Task: estimate the ML-hybrid DFT (HSE06) result for Cs2PdIBr3 (Amm2).
Answer: estimated band gap in the presence of spin-orbit coupling 2.17 eV

Q: What does ML-r2SCAN+U give for Ba2Fe2Sb2S3O9 (C2)?
A: The estimated band gap in the presence of spin-orbit coupling is 2.26 eV.

Q: What does ML-hybrid DFT (HSE06) give for BrIn2Al2F15 (P2_1/c)?
A: The estimated band gap in the presence of spin-orbit coupling is 4.45 eV.

Q: What does ML-hybrid DFT (HSE06) give for SrCa2C2O6Cl2 (Cmcm)?
A: The estimated band gap in the presence of spin-orbit coupling is 6.63 eV.